Estimates, from a fitted model

Columns: ML-estimated compression modulus [gigapascals]; ML-estimated enthalpy of formation [eV per atom]; ML-estimated Young's modulus [gigapascals]; ML-estimated thermal conductivity [W/(m K)]; ML-estimated highest optical phonon frequency [cm⁻¹]
La0.95Eu0.05Ta7O19 190 -3.19 116 2.52 937
Gd3PbAu 60 -0.74 72 4.92 141
cubic HfIn12 (#225) 48 -0.10 37.0 23.0 146
RbPt2Mo3 100 -0.10 118 15.1 278
Mg3Sb1.97Te0.03 39 -0.49 40.0 1.57 250
Mg3Mn2Al18 80 -0.12 123 18.0 372
CaKF3 50 -3.74 70 4.44 376
Cu6Sb5 75 -0.03 93 28.5 204
rhombohedral Na2Ba(SnO3)2 (#148) 80 -2.17 111 2.35 711
Pr2Ti2O7 170 -3.62 218 1.76 773
LaTaS4 70 -1.68 76 1.13 406
Cu5La 90 -0.13 85 31.6 227
CaBa(SiO3)2 80 -3.39 112 2.00 1087
MgBi2O4 59 -1.73 85 2.16 638
NaHgCo2F7 74 -2.23 67 1.48 542
Ti0.2Cr0.8 (Im-3m) 190 -0.01 238 38.8 371